Estimated by a model fitted to DFT

[surrogate r²SCAN+rVV10] strontium carbonate (101) [Pnma]/Zr3GeO8 (001) [I-42m]: W_sep = 0.9 J/m^2
[surrogate r²SCAN+rVV10] C2/m Hf2Te(100) on I-42d SiO2(110) (remark: this method failed a lab check: work of separation): W_sep = 1.8 J/m^2
[surrogate r²SCAN+rVV10] P63/mmc Ho(0001) on C2/c BeP2(11-1) (remark: this method failed a lab check: work of separation): W_sep = 2.5 J/m^2
[surrogate r²SCAN+rVV10] yttrium tetraboride (001) [P4/mbm]/Rb2PtS2 (001) [Immm] (remark: this method failed a lab check: work of separation): W_sep = 1.2 J/m^2
[surrogate r²SCAN+rVV10] Pt2Si3 (10-10) [P63/mmc]/hafnium oxide (111) [P21/c] (remark: this method failed a lab check: work of separation): W_sep = 1.1 J/m^2
[surrogate r²SCAN+rVV10] Sn(100) on Ta2Si(101) (CuAl2 structure) (remark: this method has passed no lab check, and failed one on pairs that react): W_sep = 2.3 J/m^2
[surrogate r²SCAN+rVV10] cobalt (0001) on Ta-ended ditantalum nitride (10−11) (ε-Fe2N type) (remark: this method has passed no lab check, and failed one on pairs that react): W_sep = 4.6 J/m^2
[surrogate r²SCAN+rVV10] Ta5Ge3 (110) [I4/mcm]/Ti2AlN (0001) [P63/mmc]: W_sep = 5 J/m^2